Q: What does ML-r²SCAN give for amorphous cobalt-niobium alloy (90 at.% Co and 10 at.% Nb) (remark: a learned potential made the glass)?
A: The average CN is 12.6.